| crystal | space group | system | theory | remark | result |
|---|---|---|---|---|---|
| Ba₃Al₂ZnCu₉Si₂ | #189 | - | ML-r²SCAN | - | ħω_p 3.71 eV |
| trigonal Ge₂Sb₂Te₅(0001) with an orthorhombic Pd₃B(010) overlayer | - | - | ML-r²SCAN+rVV10 with HSE06 band edges | this method failed a lab check | electron injection barrier 0.10 eV |
| Cs₇Cr₇Co₈SnF₄₉ | #8 | - | ML-r²SCAN+U | - | formation energy from the elements -2.85 eV/atom |
| nickel containing dissolved hafnium at 750 kelvin | - | - | ML-r²SCAN | - | free energy of solute segregation to grain boundaries -0.88 eV |
| a-CoLiBC (atomic ratio Co:Li:B:C = 64:23:7:6) | - | - | ML-r²SCAN | a learned potential made the glass; the modulus is about 15% above a fully relaxed glass's | Young's modulus (Y) 105 GPa |
| amorphous Si75Zr14Fe7Al4 oxide | - | - | ML-r²SCAN+rVV10 | a learned potential made the glass | volumetric mass density 2.73 g/cm3 |
| BaNa4Ca3Lu4H24 | P1 | - | ML-r²SCAN | - | effective mass of electrons 1.18 mₑ |
| RbLi₃PbO₄ | #2 | - | ML-r²SCAN | - | static k value 10.1 |
| non-crystalline Zr₁₈.₂La₁₄.₇Hf₂.₉O₆₄.₂ | - | - | ML-r²SCAN+rVV10 | a learned potential made the glass | volumetric mass density 6.11 g/cm3 |
| ScZrSn | #139 | (001) facet | ML-RPBE | - | E_ads(O) from RPBE -1.01 eV |
| cubic Rb₂S(111) on top of orthorhombic Ag₂SO₄(001) | - | - | ML-r²SCAN+rVV10 with HSE06 band edges | - | valence-band offset (film minus the substrate) 1.24 eV |
| interface of β-Al₀.₅Ga₁.₅O₃ with β-Al₀.₅In₀.₂₅Ga₁.₂₅O₃, strained to β-AlGaO₃ (001) | - | - | an ML model of a dielectric-dependent hybrid with spin–orbit coupling | this method failed a lab check | valence-band offset (first layer minus the second layer) -0.11 eV |
| K0.5Ag0.5NbO3/AgNbO3 on KTaO3(001) | - | - | an ML model of a dielectric-dependent hybrid with spin–orbit coupling | this method failed a lab check | conduction-band offset (second layer minus the first layer) -0.05 eV |
| double perovskite Ba₂NiWO₆ | - | - | ML-HSE06, on the structure from r²SCAN+U | - | ε_inf 4.46 |
| non-crystalline Si₂₀.₉B₇.₈P₅.₁O₆₆.₂ | - | - | ML-r²SCAN+rVV10 | a learned potential made the glass | volumetric mass density 2.18 g/cm3 |
| Tl(0001) on S-terminated 211 MAX-structured Ti₂SC(0001) | - | - | ML-r²SCAN+rVV10 | this method failed a lab check | work of separation (WoS) 1.13 J/m² |